# Approximate values from a learned model for real and hypothetical materials

Crystal; Space group; Case; Method; Remark; Result
CdSi2Se2N2; P1; -; ML-r²SCAN; -; mean electron mass 0.3 m_e
Hf5Ga2C3 (hafnium gallium carbide); R-3m; (0001) surface; an ML model of the study of adsorption in HSE06+D4 (starting from r2SCAN's structures); -; adsorption energy of OH by HSE06+D4 -3.0 eV
BiAlxSc1−xO3 (x = 0.75)/CaZrxGe1−xO3 (x = 0.5) heterostructure on SrTiO3(001); -; -; an ML model of a dielectric-dependent hybrid + SOC; this method failed a lab check; electron barrier from the first layer into the second 2.3 eV
Co2Mn3Sn(AsO4)6; P1; -; ML-r2SCAN+U; -; mean electron mass 1.9 m_e